Surrogate-model predictions

Compound & Space group & System & Method & Remark & Result \\
\hline
c-Si & - & Pd substituting for Si as a nearest neighbour of one Sn atom in place of a host Si atom & ML-predicted HSE06 & shallow levels aren't counted & +2/+1 ionization level above the VBM 0.05 eV \\
ZnO & - & N(i) in the -3 charge state, wurtzite & estimated r2SCAN & - & hopping barrier for long-range diffusion 1.65 eV \\
rock-salt MgO & - & Be at a site normally held by Mg immediately neighbouring Ti occupying one Mg site & ML-estimated HSE06 & - & binding energy, neutral complex from neutral partners 0.44 eV \\
wurtzite AlN & P63mc & In_Al-V_Al pair & ML-predicted HSE06 & - & binding energy for all-neutral constituents 0.09 eV \\
HfZrO4 & Pc & Y at a site normally held by Hf and substitutional Ti on the Zr site side by side, an ordered alloy & ML-estimated HSE06 & shallow levels aren't counted & transition level above valence band (0/-1) 0.72 eV \\
3C-SiC & F-43m & interstitial O adjacent to Pt at a site normally held by C & ML-HSE06 & - & binding energy when E_F lies at the conduction band's bottom 0.95 eV \\
wurtzite GaN & - & one W atom in place of a host Ga atom as a nearest neighbour of an empty N lattice site & ML-HSE06 & - & fixed-charge binding energy for W_Ga(0) + v_N(-1) → W_Ga–v_N(-1) 2.42 eV \\
monoclinic ZrO2 & P21/c & nearest-neighbour configuration of an extra Co atom between lattice sites and Cl occupying one O site & estimated HSE06 & - & binding energy when E_F lies at the host's own trapped hole's level -1.07 eV \\
Sc2O3 & - & +2 state of Be interstitial, bixbyite & ML-HSE06 & - & migration barrier 1.69 eV \\
sinoite (Si2N2O) & - & nearest-neighbor pair of an extra, interstitial chlorine atom and a V_Si vacancy & estimated HSE06 & shallow levels aren't counted & ε(-3/-5) − E_V 5.67 eV \\
monoclinic HfO2 & - & complex of an Ag_Hf substitution and Sc on the Hf site & surrogate HSE06 & - & binding energy of the pair in charge state -2 0.13 eV \\
cuprite (Cu2O) & - & Fe at a Cu site beside Br replacing an O atom & estimated HSE06 & shallow levels aren't counted & transition level above valence band (0/-1) 1.8 eV \\
GeO2 & P3121 & 0 state of diffusing Mo interstitials, α-quartz & ML-r2SCAN & - & migration barrier 1.37 eV \\
bulk 2H-WSe2 & - & diffusing Au interstitials in the +1 charge state & ML-predicted r2SCAN & - & rate-limiting migration barrier 0.85 eV \\
CdTe & - & Zr_int carrying total charge +2, zinc-blende & surrogate r2SCAN & - & activation energy for migration 1.14 eV \\
α-Al2O3 & - & substitutional Ti on the Al site and Fe occupying one Al site side by side & estimated HSE06 & shallow levels aren't counted & 0/-1 thermodynamic level below the CBM 3.56 eV \\
hafnon (HfSiO4) & - & complex of Ge substituting for Si and Mo replacing a Hf atom & ML-predicted HSE06 & - & energy lowering upon pairing, Ge_Si(0) + Mo_Hf(0) → Ge_Si–Mo_Hf(0) 0.07 eV \\
zinc-blende GaAs & - & nearest-neighbor pair of a Na_i interstitial and a K_i interstitial & estimated HSE06 & - & binding energy (positive if they attract) (K_i(+1) + Na_i(+1) → K_i–Na_i(+2)) -0.24 eV \\
BAs & - & -1 state of Nb in interstitial configuration, zinc-blende & surrogate r2SCAN & - & hopping barrier for long-range diffusion 2.69 eV \\
fluorite-type CoSi2 & - & substitutional Li on the Co sublattice diffusing with a Co vacancy & ML-predicted r2SCAN & - & energy barrier for diffusion (excluding formation) 2.67 eV \\
β-Si3N4 & - & Ag at a Si site next to Hf in place of one Si atom & ML-HSE06 & shallow levels aren't counted & transition level for +1/0 relative to the VBM 0.13 eV \\
InGaZnO4 & P2/m & 1NN complex of the Ta-on-Zn substitution with the Si-on-Ga substitution, an ordered alloy & estimated HSE06 & shallow levels aren't counted & transition level above valence band (+3/+2) 2.44 eV \\
C & Fd-3m & Ge on the C site next to a Mn atom at an interstitial site & ML-HSE06 & shallow levels aren't counted & ε(0/-1) above the valence band maximum 4.86 eV \\
bixbyite In2O3 & - & lanthanum in place of one indium atom paired with silicon at an oxygen site & ML-predicted HSE06 & shallow levels aren't counted & transition level below conduction band (+1/0) 0.27 eV \\
BeO & P63mc & +1 state of Te_O bound to a nearest-neighbour O vacancy, wurtzite & ML-r2SCAN & - & long-range migration barrier 4.76 eV \\
WS2 & - & Be interstitial in charge state +2, bulk 2H & ML-HSE06 & - & hopping barrier for long-range diffusion 0.63 eV \\
zinc-blende ZnTe & - & complex of a Ga atom occupying a Te site and a W atom occupying a Zn site & ML-estimated HSE06 & shallow levels aren't counted & 0/-1 thermodynamic level (from VBM) 1.31 eV \\
rhombohedral LaAlO3 & - & Cu in place of one Al atom paired with a Zn_Al substitution & ML-HSE06 & shallow levels aren't counted & E(+1/0) − E_VBM 0.45 eV \\
bixbyite Y2O3 & - & nearest-neighbor pair of a Be atom at an interstitial site and a F atom occupying an O site & ML-HSE06 & - & binding energy (attraction positive) for F_O(+1) + Be_i(+2) → F_O–Be_i(+3) -0.6 eV \\
zinc-blende SiGe & F-43m & complex of a Fe atom at an interstitial site and an extra, interstitial K atom, an ordered alloy & ML-HSE06 & shallow levels aren't counted & position of the +2/+1 level above the VBM 0.19 eV \\
zinc-blende GaP & F-43m & substitutional Lu on the Ga sublattice paired with a F interstitial & ML-predicted HSE06 & - & neutral-state association energy 0.52 eV \\
germanium & - & complex of sulfur on the germanium site and interstitial iron & surrogate HSE06 & - & binding energy for E_F pinned at mid-gap 0.83 eV \\